Q: What does ML-r²SCAN give for iron-silicon-boron glass (54 at.% Fe, 33 at.% Si and 13 at.% B) (remark: a learned potential made the glass; the modulus is about 15% above a fully relaxed glass's)?
A: The E is 181 GPa.

Q: What does ML-r2SCAN+rVV10 give for lanthanum-silicon-carbon-hydrogen glass (31 at.% La, 35 at.% Si, 11 at.% C and 23 at.% H, ρ = 2.385 g/cm³) (remark: a learned potential made the glass)?
A: The E is 85 GPa.

Q: What does ML-r²SCAN give for nickel-titanium-gallium glass (61 at.% Ni, 28 at.% Ti and 11 at.% Ga) (remark: a learned potential made the glass; the modulus is about 15% above a fully relaxed glass's)?
A: The E is 123 GPa.

Task: estimate the ML-r2SCAN+rVV10 result for amorphous Si56Fe24Zn12Y8 oxide (remark: a learned potential made the glass).
Answer: E 72 GPa

Task: estimate the ML-r2SCAN+rVV10 result for germanium-silicon-sulfur glass (16 at.% Ge, 34 at.% Si and 50 at.% S) (remark: a learned potential made the glass).
Answer: E 26.5 GPa

Q: What does ML-r2SCAN+rVV10 give for amorphous Si68Au28Mg4 oxide (remark: a learned potential made the glass)?
A: The E is 60 GPa.

Q: What does ML-r2SCAN+rVV10 give for amorphous Si58Ca22Al20 oxide (remark: a learned potential made the glass)?
A: The E is 74 GPa.

Q: What does ML-r2SCAN+rVV10 give for amorphous As7Ga2S91 (remark: a learned potential made the glass)?
A: The E is 10.8 GPa.

Task: estimate the ML-r2SCAN+rVV10 result for Ga18.6Si17.9O63.6 glass (remark: a learned potential made the glass).
Answer: E 71 GPa

Task: estimate the ML-r2SCAN+rVV10 result for aluminum-tellurium glass (26 at.% Al and 74 at.% Te) (remark: a learned potential made the glass).
Answer: E 22.5 GPa

Task: estimate the ML-r2SCAN+rVV10 result for amorphous Al66Ti34 oxide (remark: a learned potential made the glass).
Answer: E 149 GPa

Q: What does ML-r2SCAN+rVV10 give for zinc-hydrogen glass (73 at.% Zn and 27 at.% H, ρ = 1.953 g/cm³) (remark: a learned potential made the glass)?
A: The E is 70 GPa.

Q: What does ML-r2SCAN+rVV10 give for hafnium-carbon-hydrogen glass (9 at.% Hf, 68 at.% C and 23 at.% H, ρ = 1.864 g/cm³) (remark: a learned potential made the glass)?
A: The E is 133 GPa.

Task: estimate the ML-r2SCAN+rVV10 result for amorphous La73Y27 oxide (remark: a learned potential made the glass).
Answer: E 82 GPa

Q: What does ML-r2SCAN+rVV10 give for amorphous Si67N25C8 at 2.445 g/cm³ (remark: a learned potential made the glass)?
A: The E is 151 GPa.

Task: estimate the ML-r²SCAN result for cobalt-molybdenum-boron-phosphorus glass (57 at.% Co, 7 at.% Mo, 10 at.% B and 26 at.% P) (remark: a learned potential made the glass; the modulus is about 15% above a fully relaxed glass's).
Answer: E 180 GPa